Machine-learning estimates, not calculations

cubic LaPd3(110)/cubic Th3P4(110) interface | ML-predicted r²SCAN+rVV10 (remark: this method failed a lab check: work of separation) | work of separation (WoS) 2.7 J/m²